Calculated results with some random noise added

According to approximate DFT-HSE06, the Cuᵢ defect in m-HfO₂ has a transition level ε(−/+) measured from the VBM of 4.98 eV.